rhombohedral Sr₂CaCuSiNi₂ (space group R3m) was studied in ML-r2SCAN+rVV10, where its predicted band gap equals 0.00 eV.
Within ML-r2SCAN, quasi-harmonic to first order, hexagonal CoPo (space group P6₃/mmc) is found to have a mean linear thermal expansion at 300 K by r2SCAN of 17.4 10⁻⁶/K.